RuMo<sub>3</sub>S<sub>8</sub> (space group Imm2) by ML-DFT-r2SCAN -> maximum on-site magnetic moment 0.61 Bohr magnetons
Li<sub>8</sub>Al<sub>2</sub>ZnP<sub>3</sub>S<sub>15</sub> (space group P2<sub>1</sub>) by ML-DFT-r2SCAN -> hole density-of-states effective mass 4.6 mₑ